Estimates for ideal, clean interfaces

surrogate r2SCAN+rVV10 run on InGaSb2(001) [zincblende (100)] with a BeTe(100) overlayer finished: work of interfacial separation = 0.84 J/m2
surrogate r2SCAN+rVV10 run on YB6(110) with a LuPd(110) overlayer finished: work of interfacial separation = 2.92 J/m2